Surrogate-model predictions

| Crystal | Space group | Case | Method | Remark | Result |
|---|---|---|---|---|---|
| 3C-SiC | F-43m | Cl on Si's site next to H on Si's site | ML-predicted HSE06 | shallow levels aren't counted | trap level E<sub>t</sub> − E<sub>v</sub> (2+/+) 1.01 eV |
| hexagonal La2O3 | P-3m1 | F on O's site next to Sr on La's site | ML-estimated HSE06 | shallow levels aren't counted | trap level E<sub>t</sub> − E<sub>v</sub> (+/0) 0.45 eV |
| alpha-aluminium oxide | - | pair made of Se substituting for O and Hf substituting for Al (Se<sub>O</sub>–Hf<sub>Al</sub>) | estimated HSE06 | shallow levels aren't counted | trap level E<sub>t</sub> − E<sub>v</sub> (2+/+) 1.44 eV |
| beta-gallia | - | pair made of a missing O atom and Mo substituting for Ga (V<sub>O</sub>–Mo<sub>Ga</sub>) | ML-HSE06 | shallow levels aren't counted | trap level E<sub>t</sub> − E<sub>v</sub> (3+/2+) 2.23 eV |
| wurtzite aluminum nitride | No. 186 | pair made of Be substituting for Al and As substituting for N (Be<sub>Al</sub>–As<sub>N</sub>) | ML-predicted HSE06 | shallow levels aren't counted | trap level E<sub>t</sub> − E<sub>v</sub> (4+/3+) 0.25 eV |
| c-silicon | - | pair made of C at an interstitial site and substitutional Sc (C<sub>i</sub>–Sc<sub>Si</sub>) | estimated HSE06 | shallow levels aren't counted | trap level E<sub>t</sub> − E<sub>v</sub> (0/−) 0.78 eV |
| antiferrodistortive strontium titanium oxide | - | pair made of Mo substituting for Sr and Mg substituting for Ti (Mo<sub>Sr</sub>–Mg<sub>Ti</sub>) | estimated HSE06 | shallow levels aren't counted | trap level E<sub>t</sub> − E<sub>v</sub> (+/0) 1.77 eV |
| o-hafnium dioxide | No. 29 | pair made of N at an interstitial site and Y substituting for Hf (N<sub>i</sub>–Y<sub>Hf</sub>) | ML-predicted HSE06 | shallow levels aren't counted | trap level E<sub>t</sub> − E<sub>v</sub> (2+/+) 1.39 eV |
| bixbyite indium sesquioxide | No. 206 | pair made of Ca substituting for In and Al substituting for In (Ca<sub>In</sub>–Al<sub>In</sub>) | ML-estimated HSE06 | shallow levels aren't counted | trap level E<sub>t</sub> − E<sub>v</sub> (0/−) 0.99 eV |
| cubic yttrium(III) oxide | - | pair made of F at an interstitial site and Na substituting for Y (F<sub>i</sub>–Na<sub>Y</sub>) | ML-estimated HSE06 | shallow levels aren't counted | trap level E<sub>t</sub> − E<sub>v</sub> (0/−) 0.9 eV |
| zircon-type hafnium orthosilicate | - | pair made of Zr substituting for Hf and N substituting for O (Zr<sub>Hf</sub>–N<sub>O</sub>) | ML-predicted HSE06 | shallow levels aren't counted | trap level E<sub>t</sub> − E<sub>v</sub> (2+/+) 1.09 eV |
| 2H-molybdenum(IV) sulfide | - | pair made of C at an interstitial site and Ni substituting for Mo (C<sub>i</sub>–Ni<sub>Mo</sub>) | ML-predicted HSE06 | shallow levels aren't counted | trap level E<sub>t</sub> − E<sub>v</sub> (0/−) 0.7 eV |
| Cu$_2$O | Pn$\bar{3}$m | substitutional B on the Cu site next to substitutional Na on the Cu site | ML-predicted HSE06 | shallow levels aren't counted | trap level E<sub>t</sub> − E<sub>v</sub> (2+/+) 0.7 eV |
| α-quartz GeO2 | P3121 | Ti on Ge's site next to interstitial H | surrogate HSE06 | shallow levels aren't counted | trap level E<sub>t</sub> − E<sub>v</sub> (+/−) 4.57 eV |
| alpha-quartz silicon dioxide | - | pair made of Ba substituting for Si and Al substituting for Si (Ba<sub>Si</sub>–Al<sub>Si</sub>) | estimated HSE06 | shallow levels aren't counted | trap level E<sub>t</sub> − E<sub>v</sub> (2+/+) 0.22 eV |
| ceria (cerium(IV) oxide) | - | pair made of W substituting for Ce and In substituting for Ce (W<sub>Ce</sub>–In<sub>Ce</sub>) | ML-estimated HSE06 | shallow levels aren't counted | trap level E<sub>t</sub> − E<sub>v</sub> (2+/+) 0.5 eV |